Surrogate-model predictions

HfO2(001) [Pbca] with a cubic BaTe(100) overlayer was studied in ML-estimated r²SCAN+rVV10, where its W_sep equals 0.8 J m-2.

Within ML-estimated r²SCAN+rVV10, cubic BaSnO3(110) with a cubic NdSe(100) overlayer (remark: this method failed a lab check: work of separation) is found to have a W_sep of 2.2 J m-2.

Within ML-estimated r²SCAN+rVV10, tetragonal BPO4(100) with a fcc Cu(100) overlayer (remark: this method failed a lab check: work of separation) is found to have a W_sep of 0.5 J m-2.

Within ML-estimated r²SCAN+rVV10, hexagonal YB2(10-11) with a cubic SrTl(111) overlayer is found to have a W_sep of 1.8 J m-2.

body-centered tetragonal In(101) with an orthorhombic ScGe(001) overlayer was studied in ML-estimated r²SCAN+rVV10, where its W_sep equals 1.3 J m-2.

Within ML-estimated r²SCAN+rVV10, P63/m Ti3Se4(11-20) on Pnma Co2Si(101) is found to have a W_sep of 2.2 J m-2.

Within ML-estimated r²SCAN+rVV10, P-62m Pd2Ge(10-10) on Pm-3m VTc(100) is found to have a W_sep of 4.3 J m-2.

Within ML-estimated r²SCAN+rVV10, brownmillerite-type Ca2Al2O5(010) with a D022 NbGa3(101) overlayer (remark: this method failed a lab check: work of separation) is found to have a W_sep of 1.4 J m-2.

Within ML-estimated r²SCAN+rVV10, monazite NdPO4(010) with an orthorhombic PdSi(101) overlayer (remark: this method failed a lab check: work of separation) is found to have a W_sep of 0.5 J m-2.

B2 VTc(100) with a tetragonal Cr5B3(112) overlayer was studied in ML-estimated r²SCAN+rVV10, where its W_sep equals 5.7 J m-2.

Within ML-estimated r²SCAN+rVV10, CaCu5-type YCo5(10-10) with a tetragonal Fe2B(001) overlayer is found to have a W_sep of 4.5 J m-2.

Ruddlesden-Popper Ba2ZrS4(001) with an orthorhombic Cu3Ge(001) overlayer was studied in ML-estimated r²SCAN+rVV10 (remark: this method failed a lab check: work of separation), where its W_sep equals 1 J m-2.

cubic TiRu(111) with a rock-salt NdSb(100) overlayer was studied in ML-estimated r²SCAN+rVV10, where its W_sep equals 2.6 J m-2.

Within ML-estimated r²SCAN+rVV10, c-BN(110) with a monoclinic ZrS3(001) overlayer is found to have a W_sep of 0.4 J m-2.

Within ML-estimated r²SCAN+rVV10, rhombohedral Bi2GeTe4(0001) with a rhombohedral InF3(01-12) overlayer is found to have a W_sep of 0.3 J m-2.

body-centered tetragonal In(101) with an α-Ga(111) overlayer was studied in ML-estimated r²SCAN+rVV10, where its W_sep equals 1.2 J m-2.

cubic LaTe(100) with a cubic ScPd3(100) overlayer was studied in ML-estimated r²SCAN+rVV10, where its W_sep equals 2.4 J m-2.

rhombohedral CdCN2(01-12) with a tetragonal SrGa4(103) overlayer was studied in ML-estimated r²SCAN+rVV10 (remark: this method failed a lab check: work of separation), where its W_sep equals 0.7 J m-2.

Within ML-estimated r²SCAN+rVV10, cubic ScNiSb(110) with a tetragonal NiSi3P4(102) overlayer is found to have a W_sep of 1.7 J m-2.

half-Heusler TmNiSb(100) with a cubic RuAl(110) overlayer was studied in ML-estimated r²SCAN+rVV10 (remark: this method failed a lab check: work of separation), where its W_sep equals 2.8 J m-2.

Within ML-estimated r²SCAN+rVV10, spinel Mg2GeO4(111) with a cubic Rb2Se(111) overlayer is found to have a W_sep of 1.4 J m-2.

Within ML-estimated r²SCAN+rVV10, Fm-3m ZrO2(111) on Cmcm KCuO2(110) is found to have a W_sep of 0.3 J m-2.

Within ML-estimated r²SCAN+rVV10, cubic HfN(100) with a hexagonal Hf(0001) overlayer is found to have a W_sep of 2.9 J m-2.

Within ML-estimated r²SCAN+rVV10, R-3c PrAlO3(01-12) on Fd-3m Si(100) is found to have a W_sep of 2.2 J m-2.

Within ML-estimated r²SCAN+rVV10, rhombohedral RbTbSe2(10-14) with a hexagonal NbAu2(10-11) overlayer (remark: this method failed a lab check: work of separation) is found to have a W_sep of 1.2 J m-2.

Within ML-estimated r²SCAN+rVV10, Pm-3m NiAl(110) on Pm-3m PdCu3(100) is found to have a W_sep of 3.3 J m-2.

orthorhombic PbZrO3(001) with a cubic KZnF3(100) overlayer was studied in ML-estimated r²SCAN+rVV10, where its W_sep equals 1.7 J m-2.

Zr-ended SrZrO3(010) (orthorhombic perovskite type) covered by Mg(0001) was studied in ML-estimated r²SCAN+rVV10 (remark: this method failed a lab check: a work of adhesion's change between two substrates), where its W_sep equals 0.9 J m-2.

rhombohedral Pd20Te7(01-12) with a cubic ScPt3(100) overlayer was studied in ML-estimated r²SCAN+rVV10, where its W_sep equals 3.2 J m-2.

Pa-3 RuTe2(110) on Pn-3m SiC2N4(110) was studied in ML-estimated r²SCAN+rVV10, where its W_sep equals 0.7 J m-2.

rhombohedral Ga2O3(01-12) with a tetragonal Hf3Ge(110) overlayer was studied in ML-estimated r²SCAN+rVV10 (remark: this method failed a lab check: work of separation), where its W_sep equals 4 J m-2.

Within ML-estimated r²SCAN+rVV10, P4/mmm FePt(001) on I-43d Sc4C3(100) (remark: this method failed a lab check: work of separation) is found to have a W_sep of 3.1 J m-2.